Estimates from a network trained on simulations (not first-principles results).

[ML-r2SCAN and r2SCAN+rVV10] Cu₂CdGe₃S₈ [P4̄, No. 81]: static dielectric constant = 9.7